ML-DFT (r2SCAN) gives ErMn12 (I4/mmm) an intrinsic resistivity at 300 K of 98 μΩ cm.
ML-DFT (r2SCAN) predicts that Li3ScBi2 (P-3m1, trigonal) has an intrinsic resistivity at 300 K of 53 μΩ cm.
ML-DFT (r2SCAN) gives MgHfB4 (Immm, orthorhombic) an intrinsic resistivity at 300 K of 9.8 μΩ cm.
ML-DFT (r2SCAN) predicts that Sc5SnS5 (C2/m) has an intrinsic resistivity at 300 K of 32.3 μΩ cm.